About these data: all values are estimated by a machine-learned model of the named method and are neither calculated nor measured. Some random noise has been added.

Note that the ML-predicted HSE06 total binding energy for a single Te3SiV defect in germanium (remark: all defects neutral) is 7.3 eV.
We consider P occupying one Ge site and an interstitial Co atom side by side in SiGe (F-43m), for which the ML-predicted HSE06 neutral binding energy (referenced to the two isolated neutral defects, positive if pairing is favoured) is 1.17 eV.
The entry for the Na interstitial trapped by a dopant-vacancy complex of composition Se3V in silicon (remark: all defects neutral) records the ML-predicted HSE06 binding energy of the added interstitial as 2.2 eV.
The ML-predicted HSE06 data give the pair binding energy for a pair of adjacent defects in SiGe, ordered as zinc blende (the real alloy is random) comprising interstitial Li and Au at a site normally held by Ge (remark: all defects neutral) as about 1.49 eV.
If ML-predicted HSE06 is used for a vacant site bordered by two Zn and two As in substitutional positions in silicon (remark: all defects neutral), the resulting total binding energy is 7.51 eV.
The predicted binding energy (energy released when two neutral defects form a neutral pair) for a pair of adjacent defects in SiGe comprising an interstitial Fe atom and Mg on the Si sublattice, using ML-predicted HSE06, is about 1.7 eV.
Note that the ML-predicted HSE06 trapping energy (energy released when the neutral cluster binds one more neutral interstitial) for the defect in germanium made by adding the H_i defect to a vacancy decorated with three P on adjacent substitutional sites is 2.4 eV.
